Machine-learning estimates, not calculations

[ML-estimated r2SCAN+rVV10] Nb4N5(001)/cubic TaN(100): work of separation = 2.6 J/m²